compound & symmetry & method & WF [eV] \\
\hline
(010)-oriented LaAg$_3$Ga surface & Cmcm, no. 63 & ML-r²SCAN & 3.84 \\
(10-10)-oriented YbCdSn surface & P-62m, no. 189 & ML-GGA-PBEsol & 3.60 \\
(10-10)-oriented PdAl surface & P6$_3$/mmc, no. 194 & ML-r²SCAN & 4.45 \\
(102)-oriented NbV$_3$Ge surface & Pnma, no. 62 & ML-r²SCAN & 4.04 \\